Estimated by a model fitted to DFT

Pt₂Te₃(0001) [R3̄m]/TiGa₃(101) [I4/mmm] by ML-estimated r2SCAN+rVV10 → W_sep 1.2 J/m^2
HfSe₃(001) [P2₁/m]/ZnGeP₂(110) [I4̄2d] by ML-estimated r2SCAN+rVV10 → W_sep 0.38 J/m^2